Formula & Space group & Case & Method & Remark & Result \\
\hline
tetragonal Cu$_2$MgSnTe$_4$ & I-42m, no. 121 & interstitial Co & an ML model of the study of a defect (r²SCAN+rVV10, against HSE06's band edges) & further charges may be stable & defect's formation energy in mid-gap, under the growth that favours it 1.8 eV \\
monoclinic CuMg(SO$_4$)$_2$ & P2$_1$/c, no. 14 & (Cu_S + S_Cu) defect complex, charge: 0 & ML-r2SCAN & - & energy to exchange two nearby atoms 4.5 eV \\